Please note that all values here are machine-learned estimates of the indicated method's results, not actual calculations or measurements. Some random noise has been added.

For the Cd(0001)/Al-ended 211 MAX-type Ti2AlN(0001) interface with an amount of F equivalent to 0.57 ML (remark: not checked against measurements), the estimated r2SCAN interfacial work of separation (both surfaces relaxed, impurity retained by the one that binds it more strongly) is 0.6 J/m².
In the estimated HSE06 description of an interstitial Mn atom attached to a cluster of one Te substituted next to a vacancy in germanium, the interstitial binding energy (relative to the existing neutral cluster and a distant neutral interstitial, positive if bound) is about 3.08 eV.
The entry for S at an interstitial site at the interface between Rh2Si and Si(111) (remark: an idealized interface) records the estimated r2SCAN interfacial dopant segregation energy as about -1.0 eV.
At the estimated r2SCAN level, the relaxed interfacial work of separation for the Nb(110)/orthorhombic perovskite-type LaScO3(010) interface with an amount of Zr equivalent to 0.78 ML (remark: not checked against measurements) is 2.11 J/m2.
The neutral-pair binding energy (positive when the pair is more stable than its separate neutral parts) for the V_S defect in the first coordination shell of substitutional Li on the Zn site in ZnS (F-43m), according to estimated HSE06, is about 3.7 eV.
With exchange and correlation described by estimated r2SCAN, the segregation energy (energy change on moving the dopant from inside the semiconductor to its most stable interface site) for an extra B atom between lattice sites at the Si(110) face beneath a layer of HfGe (remark: an idealized interface) is -3.5 eV.
